ML-r²SCAN with hybrid band edges predicts that the interface between a-SmInO3 and 4H-SiC (remark: a learned potential made the glass; this method failed a lab check; 4f levels left out) has a conduction band discontinuity ΔEc (positive if higher in SmInO3) of -1.4 eV.
ML-r²SCAN predicts that cubic Os2Tm (space group Im-3m) has a bulk modulus of 229 GPa.
an ML model of the study of adsorption in HSE06+D4 (starting from r²SCAN+rVV10's structures) gives a (1 0 -1) slab of monoclinic CsO4PbV (space group P2_1/m) a ΔE_H* (HSE06+D4) of 0.6 eV.
ML-HSE06+SOC predicts that MgSe/Si0.75Ge0.25 on InP(001) (remark: this method failed a lab check) has a valence band discontinuity ΔEv (positive if higher in MgSe) of -1.9 eV.
ML-r²SCAN gives VMn4Ir (space group F-43m) a predicted energy gap of 0.0 eV.
ML-r²SCAN+rVV10 predicts that HgW2Te4 (space group R-3m) has an average lattice thermal conductivity κL at 300 K without isotope scattering (Boltzmann transport equation, r2SCAN) of 7 W m⁻¹ K⁻¹.
ML-r²SCAN+rVV10 gives Os(0001) on ThO2(110) (fluorite structure) (remark: this method failed a lab check) a W_sep of 1.1 J/m^2.
ML-r²SCAN predicts that TbCuAg (space group P63/mmc) (remark: 4f levels left out) has a predicted energy gap of 0.0 eV.
ML-r²SCAN gives orthorhombic Er2Ga9Pt3 (space group Cmcm) an ωp of 3.2 eV.
ML-r²SCAN+rVV10 gives tetragonal zirconium(IV) oxynitrate (space group P4_2mc) a hole effective mass mh* of 7 m₀.
ML-r²SCAN gives I in the Al matrix (T = 550 K) a grain boundary segregation free energy of -1.8 eV.
ML-HSE06 gives trigonal As2Ge2Se5 (space group P-3m1) a predicted energy gap of 0.7 eV.
ML-r²SCAN predicts that melt-quenched amorphous GeTeS (atomic ratio Ge:Te:S = 19:35:46) (remark: a learned potential made the glass) has a static dielectric constant ε0 of 13.
ML-r²SCAN predicts that Al2Zn3GaF18 (space group R-3) has a bulk modulus of 43 GPa.
ML-r²SCAN+rVV10 with HSE06 band edges predicts that the MgCO3(10−14) (calcite type)–Al(001) interface has an n-SBH of 2.2 eV.
ML-r²SCAN predicts that the Ca–V exchange defect in trigonal Ca5P4V (space group P3m1) (charge: 0) has a swap energy ΔE_swap for two nearby atoms of 1.3 eV.